Surrogate-model predictions

{"compound": "P4/mmm MnIr(110) on P6_3/mmc Ta3AlC2(0001)", "method": "ML-r2SCAN+rVV10", "work of separation [J/m^2]": 5.26}
{"compound": "Pm-3n Cr3Si(100) on Pm-3m ScRh3(100)", "method": "ML-r2SCAN+rVV10", "work of separation [J/m^2]": 5.01}
{"compound": "P6_3/mmc Hf(0001) on Pmc2_1 AlGaN2(100) [wurtzite (11-20)]", "method": "ML-r2SCAN+rVV10", "remark": "this method failed a lab check: work of separation", "work of separation [J/m^2]": 3.25}
{"compound": "P6_3/mmc Ho(0001) on P6_3mc MgTe(10-10)", "method": "ML-r2SCAN+rVV10", "remark": "this method failed a lab check: work of separation", "work of separation [J/m^2]": 1.16}
{"compound": "Pm-3n Nb3Te(110) on Fm-3m Mg2Si(110)", "method": "ML-r2SCAN+rVV10", "remark": "this method failed a lab check: work of separation", "work of separation [J/m^2]": 2.83}
{"compound": "P2_1/m In6S7(100) on R-3m Ca2AsI(0001)", "method": "ML-r2SCAN+rVV10", "work of separation [J/m^2]": 0.26}
{"compound": "R-3m MoB2(10-14) on Pm-3m MgPd(111)", "method": "ML-r2SCAN+rVV10", "work of separation [J/m^2]": 2.81}
{"compound": "I4/mcm Cr5B3(112) on P6_3/mmc Co(10-10)", "method": "ML-r2SCAN+rVV10", "work of separation [J/m^2]": 4.67}
{"compound": "P4/mmm FeNi(101) on Fm-3m Ir(100)", "method": "ML-r2SCAN+rVV10", "work of separation [J/m^2]": 5.5}
{"compound": "Fm-3m RbCl(110) on Pnnm InS(100)", "method": "ML-r2SCAN+rVV10", "work of separation [J/m^2]": 0.23}
{"compound": "C2/m Ni3Sn4(20-1) on Fm-3m LaMg3(100)", "method": "ML-r2SCAN+rVV10", "work of separation [J/m^2]": 2.4}
{"compound": "Pbcn FeAl3Si2(001) on P-6m2 ZrTe(10-10)", "method": "ML-r2SCAN+rVV10", "work of separation [J/m^2]": 1.09}